Calculated results with some random noise added

4H-SiC, silicon-vacancy-assisted migration of silicon-site bismuth, 1+ charge state, unpaired electrons: 2 | approximate r²SCAN | migration barrier in the (0 0 1) plane 5.87 eV
diamond-cubic Si, platinum diffusing interstitially, neutral charge state | approximate HSE06 | 3D migration barrier 0.52 eV
wurtzite AlN (P63mc), C on N's site next to Li on Al's site | approximate HSE06 (remark: C_N–Li_Al(+5) can rearrange into a lower defect; C_N–Li_Al(+5) may not be converged; C_N–Li_Al can rearrange into a lower defect; C_N(+4) may not be converged) | binding energy (energy cost of separating the pair) for (C_N-Li_Al)⁺⁵ from C_N⁺⁴ + Li_Al⁺¹ 5.97 eV
monoclinic ZrO2 (P2_1/c), (F_i + Nb_Zr) complex | approximate HSE06 (remark: Nb_Zr–F_i can rearrange into a lower defect; F_i can rearrange into a lower defect) | binding energy (energy cost of separating the pair) for Fermi energy at mid-gap 0.33 eV